# Output of a DFT surrogate for possibly hypothetical materials (not calculations)

## AlAs–In0.75Ga0.25As0.6875P0.3125 heterointerface grown on Ge(110)
ML-HSE06 + spin-orbit coupling results
remark: this method failed a lab check
band offset CBM(In0.75Ga0.25As0.6875P0.3125) − CBM(AlAs): -0.4 eV

## Al0.5Ga0.5As0.9375P0.0625/Si0.4375Ge0.5625 on GaAs(001)
ML-HSE06 + spin-orbit coupling results
remark: this method failed a lab check
band offset CBM(Si0.4375Ge0.5625) − CBM(Al0.5Ga0.5As0.9375P0.0625): -0.4 eV

## In0.25Al0.1875Ga0.5625As–In0.3125Al0.6875As0.375P0.625 heterointerface grown on GaAs(001)
ML-HSE06 + spin-orbit coupling results
remark: this method failed a lab check
band offset CBM(In0.3125Al0.6875As0.375P0.625) − CBM(In0.25Al0.1875Ga0.5625As): 0.1 eV

## MgxZn1−xO (x = 0.1875)–AlxGa1−xN (x = 0.5625) heterointerface grown on Cd0.0625Zn0.9375O(0001)
ML-HSE06 + spin-orbit coupling results
remark: this method failed a lab check
band offset CBM(Al0.5625Ga0.4375N) − CBM(Mg0.1875Zn0.8125O): 0.7 eV

## GaSb/In0.0625Al0.9375As on GaSb(001)
ML-HSE06 + spin-orbit coupling results
remark: this method failed a lab check
band offset CBM(In0.0625Al0.9375As) − CBM(GaSb): -0.1 eV

## In0.1875Al0.1875Ga0.625N/Al0.0625Ga0.9375N on GaN(0001)
ML-HSE06 + spin-orbit coupling results
remark: this method failed a lab check
band offset CBM(Al0.0625Ga0.9375N) − CBM(In0.1875Al0.1875Ga0.625N): 0.4 eV

## InxGa1−xAs (x = 0.8125)–In0.625Al0.125Ga0.25As heterointerface grown on InP(001)
ML-HSE06 + spin-orbit coupling results
remark: this method failed a lab check
band offset CBM(In0.625Al0.125Ga0.25As) − CBM(In0.8125Ga0.1875As): 0.2 eV

## In0.3125Ga0.6875As0.25P0.75–Al0.625Ga0.375As0.4375P0.5625 heterointerface grown on AlAs(001)
ML-HSE06 + spin-orbit coupling results
remark: this method failed a lab check
band offset CBM(Al0.625Ga0.375As0.4375P0.5625) − CBM(In0.3125Ga0.6875As0.25P0.75): -0.1 eV

## ZnS1−xTex (x = 0.875)–GaSb heterointerface grown on GaSb(001)
ML-HSE06 + spin-orbit coupling results
remark: this method failed a lab check
band offset CBM(GaSb) − CBM(ZnS0.125Te0.875): -0.4 eV

## InxAl1−xP (x = 0.75)–AlAs1−xSbx (x = 0.75) heterointerface grown on Ge(110)
ML-HSE06 + spin-orbit coupling results
remark: this method failed a lab check
band offset CBM(AlAs0.25Sb0.75) − CBM(In0.75Al0.25P): -0.2 eV

## Zn0.9375Mg0.0625S0.25Se0.625Te0.125–Si0.59375Ge0.28125Sn0.125 heterointerface grown on Si0.4375Ge0.5625(001)
ML-HSE06 + spin-orbit coupling results
remark: this method failed a lab check
band offset CBM(Si0.59375Ge0.28125Sn0.125) − CBM(Zn0.9375Mg0.0625S0.25Se0.625Te0.125): -0.2 eV

## Si1−xGex (x = 0.03125)–Si1−xGex (x = 0.71875) heterointerface grown on Si(110)
ML-HSE06 + spin-orbit coupling results
remark: this method failed a lab check
band offset CBM(Si0.28125Ge0.71875) − CBM(Si0.96875Ge0.03125): 0.1 eV

## GaP–ZnxCd1−xS (x = 0.1875) heterointerface grown on GaAs(001)
ML-HSE06 + spin-orbit coupling results
remark: this method failed a lab check
band offset CBM(Zn0.1875Cd0.8125S) − CBM(GaP): -0.5 eV

## InxAl1−xAs (x = 0.0625)–In0.0625Al0.6875Ga0.25As0.5625Sb0.4375 heterointerface grown on In0.3125Al0.6875Sb(001)
ML-HSE06 + spin-orbit coupling results
remark: this method failed a lab check
band offset CBM(In0.0625Al0.6875Ga0.25As0.5625Sb0.4375) − CBM(In0.0625Al0.9375As): 0.3 eV

## Si0.71875Ge0.28125/In0.5Ga0.5P on GaAs(110)
ML-HSE06 + spin-orbit coupling results
remark: this method failed a lab check
band offset CBM(In0.5Ga0.5P) − CBM(Si0.71875Ge0.28125): 0.4 eV

## In0.0625Ga0.9375As/GaAs0.125P0.875 on GaAs(001)
ML-HSE06 + spin-orbit coupling results
remark: this method failed a lab check
band offset CBM(GaAs0.125P0.875) − CBM(In0.0625Ga0.9375As): 0.2 eV

## AlAs0.6875P0.3125/Zn0.6875Mg0.3125Se on GaAs(001)
ML-HSE06 + spin-orbit coupling results
remark: this method failed a lab check
band offset CBM(Zn0.6875Mg0.3125Se) − CBM(AlAs0.6875P0.3125): 0.0 eV

## In0.75Al0.25As/Al0.6875Ga0.3125Sb on GaSb(110)
ML-HSE06 + spin-orbit coupling results
remark: this method failed a lab check
band offset CBM(Al0.6875Ga0.3125Sb) − CBM(In0.75Al0.25As): 1.2 eV

## AlxGa1−xSb (x = 0.5625)–ZnTe heterointerface grown on GaSb(001)
ML-HSE06 + spin-orbit coupling results
remark: this method failed a lab check
band offset CBM(ZnTe) − CBM(Al0.5625Ga0.4375Sb): 0.1 eV

## Hg0.6875Zn0.3125Se0.125Te0.875–ZnxMg1−xTe (x = 0.375) heterointerface grown on CdTe(001)
ML-HSE06 + spin-orbit coupling results
remark: this method failed a lab check
band offset CBM(Zn0.375Mg0.625Te) − CBM(Hg0.6875Zn0.3125Se0.125Te0.875): 1.5 eV

## In0.3125Al0.4375Ga0.25N–In0.1875Al0.375Ga0.4375N heterointerface grown on GaN(0001)
ML-HSE06 + spin-orbit coupling results
remark: this method failed a lab check
band offset CBM(In0.1875Al0.375Ga0.4375N) − CBM(In0.3125Al0.4375Ga0.25N): 0.3 eV

## In0.375Al0.625As0.5P0.5–InxAl1−xAs (x = 0.625) heterointerface grown on In0.625Ga0.375P(001)
ML-HSE06 + spin-orbit coupling results
remark: this method failed a lab check
band offset CBM(In0.625Al0.375As) − CBM(In0.375Al0.625As0.5P0.5): -0.3 eV

## In0.0625Al0.4375Ga0.5N/In0.25Ga0.75N on ZnO(0001)
ML-HSE06 + spin-orbit coupling results
remark: this method failed a lab check
band offset CBM(In0.25Ga0.75N) − CBM(In0.0625Al0.4375Ga0.5N): -0.9 eV

## Al0.75Ga0.25As0.25Sb0.75–Al0.3125Ga0.6875As0.9375Sb0.0625 heterointerface grown on InP(001)
ML-HSE06 + spin-orbit coupling results
remark: this method failed a lab check
band offset CBM(Al0.3125Ga0.6875As0.9375Sb0.0625) − CBM(Al0.75Ga0.25As0.25Sb0.75): -0.5 eV